Source of all values: a machine-learned model estimating the named method's output, not calculations or measurements. Some random noise has been added.

Based on ML-estimated HSE06, the binding energy E_b for neutral pair from neutral constituents (positive = bound) for the complex formed by substitutional niobium and substitutional barium in Ge is estimated at 2.9 eV.
Question: For Pt on Si's site next to interstitial Nb in zinc-blende SiGe (F-43m, an ordered alloy), what is the binding energy E_b for neutral defects (> 0 is attractive) in ML-estimated HSE06? Answer: about 1.3 eV.
Estimated incremental interstitial binding energy for the Si3V complex in diamond-cubic germanium after capturing interstitial Ta (remark: all defects neutral) (ML-estimated HSE06): 3.9 eV.
The ML-estimated HSE06 result for the vacancy-dopant cluster binding energy (amount by which the neutral cluster lies below all its isolated neutral parts) of a single ZnBe2V defect in diamond-cubic Ge (No. 227) is 2.1 eV.
For Hf on Ge's site next to Sr on Si's site in zinc-blende SiGe (F-43m, an ordered alloy), the association energy (positive means attraction) for neutral pair from neutral constituents at the ML-estimated HSE06 level of theory is 2.21 eV.
Estimated E_bind (isolated defects minus complex) for neutral defects for the Ruᵢ-Auᵢ associate in germanium (ML-estimated HSE06): 1.41 eV.
The attachment energy (one extra neutral interstitial joining a neutral cluster, positive if bound) obtained with ML-estimated HSE06 for the complex formed when an extra Ag atom between lattice sites joins a vacancy with four Bi on neighbouring lattice sites in diamond cubic silicon (Fd3̄m, cubic) is 0.9 eV.
The binding energy (neutral defects, positive means attraction) that ML-estimated HSE06 assigns to a complex of a strontium substitutional on germanium and a vanadium substitutional on germanium in zinc-blende Si₀.₅Ge₀.₅ (chemically ordered alloy) is 1.6 eV.
If ML-estimated HSE06 is used for a Ni interstitial adjacent to an Ag substitutional on Si in zinc blende SiGe (F-43m, ordered arrangement of the alloy atoms), the resulting binding energy (positive if they attract) (between neutral defects) is 1.2 eV.
Next is Zr on Si's site next to interstitial Fe in diamond cubic Si (Fd-3m), where ML-estimated HSE06 puts the pair binding energy for neutral pair from neutral constituents (energy released on pairing) at 1.3 eV.
For the complex binding energy for neutral defects (positive = bound) of an O substitutional complexed with a Cd substitutional in Ge, ML-estimated HSE06 yields 1.92 eV.
